Estimates, from a fitted model

For each compound: ML-estimated index of refraction; ML-estimated volume per atom [Å³]; ML-estimated bulk modulus [gigapascals]; ML-estimated melting point T_m [K]; ML-estimated Debye temperature [kelvins]
Ta$_{2}$Zn$_{3}$Fe$_{6}$O$_{17}$ | 2.36, 10.80, 182, 1609, 480
HfMn3Ga2Si3O14 | 1.84, 11.08, 153, 1674, 540
Li$_{2}$GeSeO$_{6}$ (R3) | 1.77, 10.19, 86, 1106, 530
ordered K$_{0.5}$Li$_{0.5}$H$_{2}$TeNO$_{3}$ | 1.73, 12.61, 25.9, 669, 280
LiHgH4Cl3O2 | 1.68, 14.83, 19.3, 473, 190
Sr2LaCr2FeO11 | 2.13, 13.87, 93, 1459, 370
Rb$_{0.3}$Cs$_{0.7}$Br (Pm$\bar{3}$m) | 1.67, 39.2, 15.9, 881, 150
PbMnF$_{6}$ | 1.80, 12.88, 48.0, 782, 250